Values estimated by a neural network for materials that may not exist (not first-principles results):

We ran ML-r2SCAN+U on NiCa<sub>2</sub>SeO<sub>6</sub> (R-3m, no. 166) and found that its E<sub>form</sub> is -1.9 eV atom⁻¹. We ran ML-r2SCAN+rVV10 on AlGe<sub>2</sub>Sb (I-42d, no. 122) and found that its E<sub>form</sub> is 0.0 eV atom⁻¹. We ran ML-r2SCAN meta-GGA on LiTaS3 (C2) and found that its E<sub>form</sub> is -1.3 eV atom⁻¹. We ran ML-r2SCAN meta-GGA on DyCr2Ge2 (I4/mmm, #139) and found that its E<sub>form</sub> is -0.5 eV atom⁻¹. When HoHP<sub>4</sub>O<sub>12</sub> (P2<sub>1</sub>/c, no. 14) is calculated with ML-r2SCAN meta-GGA, the E<sub>form</sub> is -2.5 eV atom⁻¹. We ran ML-r2SCAN meta-GGA on Zr3Zn2Be (P-1) and found that its E<sub>form</sub> is -0.2 eV atom⁻¹. We ran ML-r2SCAN meta-GGA on V<sub>4</sub>Si (P4/mcc, no. 124) and found that its E<sub>form</sub> is -0.3 eV atom⁻¹. When Sc24Ge3Te4As9P8 (R3m) is calculated with ML-r2SCAN meta-GGA, the E<sub>form</sub> is -1.5 eV atom⁻¹. We ran ML-r2SCAN meta-GGA on YRbSiS<sub>4</sub> (P2<sub>1</sub>2<sub>1</sub>2<sub>1</sub>, no. 19) and found that its E<sub>form</sub> is -1.6 eV atom⁻¹. We ran ML-r2SCAN meta-GGA on Li6ZnF12 (R-3) and found that its E<sub>form</sub> is -2.5 eV atom⁻¹. When Ni<sub>6</sub>Sc<sub>12</sub>Mg<sub>7</sub>La<sub>7</sub>Sb<sub>15</sub> (Cmcm, no. 63) is calculated with ML-r2SCAN meta-GGA, the E<sub>form</sub> is -1.0 eV atom⁻¹. We ran ML-r2SCAN+U+rVV10 on CuHBS<sub>3</sub>O<sub>12</sub> (P-1, no. 2) and found that its E<sub>form</sub> is -1.5 eV atom⁻¹. When Ga<sub>9</sub>Rh<sub>2</sub> (P2<sub>1</sub>/c, no. 14) is calculated with ML-r2SCAN meta-GGA, the E<sub>form</sub> is -0.3 eV atom⁻¹. We ran ML-r2SCAN+U on MnPoO<sub>3</sub> (Pbca, no. 61) and found that its E<sub>form</sub> is -1.5 eV atom⁻¹. We ran ML-r2SCAN meta-GGA on InCa<sub>6</sub>Sr<sub>6</sub>Ba<sub>6</sub> (Im-3, no. 204) and found that its E<sub>form</sub> is 0.0 eV atom⁻¹. We ran ML-r2SCAN+rVV10 on In<sub>5</sub>Al<sub>8</sub>Sr<sub>9</sub>As<sub>19</sub> (Pnma, no. 62) and found that its E<sub>form</sub> is -0.9 eV atom⁻¹. We ran ML-r2SCAN meta-GGA on IrInCa<sub>2</sub> (C2/c, no. 15) and found that its E<sub>form</sub> is -0.5 eV atom⁻¹. We ran ML-r2SCAN+rVV10 on MoSi<sub>2</sub>N<sub>4</sub> (P6<sub>3</sub>/mmc, no. 194) and found that its E<sub>form</sub> is -1.2 eV atom⁻¹. When InCd<sub>2</sub>AsTe<sub>2</sub> (Pmn2<sub>1</sub>, no. 31) is calculated with ML-r2SCAN+rVV10, the E<sub>form</sub> is -0.4 eV atom⁻¹. When K<sub>3</sub>LaP<sub>2</sub>O<sub>8</sub> (P-3m1, no. 164) is calculated with ML-r2SCAN meta-GGA, the E<sub>form</sub> is -2.8 eV atom⁻¹. When Sn<sub>3</sub>In<sub>2</sub>Ba<sub>3</sub> (Cmcm, no. 63) is calculated with ML-r2SCAN meta-GGA, the E<sub>form</sub> is -0.7 eV atom⁻¹. When MnCaO<sub>4</sub> (P2<sub>1</sub>/c, no. 14) is calculated with ML-r2SCAN meta-GGA, the E<sub>form</sub> is -2.1 eV atom⁻¹. When Au<sub>2</sub>Rh<sub>3</sub>Zr (P-3m1, no. 164) is calculated with ML-r2SCAN meta-GGA, the E<sub>form</sub> is -0.4 eV atom⁻¹. When TlAg2RhF8 (P2/m) is calculated with ML-r2SCAN meta-GGA, the E<sub>form</sub> is -1.7 eV atom⁻¹.